Surrogate-model predictions (not simulated directly):

With ML-r²SCAN+rVV10, we obtain for Pm-3n W(110) on R3c BaB2O4(11-20) a shortest interatomic distance across the interface of 2.0 Å.
With ML-HSE06, we obtain for monoclinic C5H8NO3PS (1 0 3) in #14 (from the bulk band edges) an EA of 2.3 eV.
Calculations on rhombohedral Ba2Zn15Cu4Si3Ag2 in #166 with ML-r2SCAN yield a √⟨v_F²⟩ of 6.1 ×10⁵ m/s.
With ML-r²SCAN+rVV10, we obtain for Cs4Au2Se2S in Pc an elastic constant C33 of 25 GPa.
Calculations on trigonal InGeO3 in #162 with ML-GW (G₀W₀@r²SCAN) yield an estimated minimum direct band gap with spin-orbit coupling of 3.8 eV.
With ML-r²SCAN+rVV10 shifted to the HSE06 gap, we obtain for monoclinic Li2Sc2CeS6 in #12 a 589 nm birefringence of 0.3.
With ML-r2SCAN, we obtain for orthorhombic Mg2RhPt5 in #72 an Im(ε) at 633 nm of 24.
Calculations on monoclinic Ba2Sr3Au4 in #14 with ML-r2SCAN yield an elastic constant C11 of 48 GPa.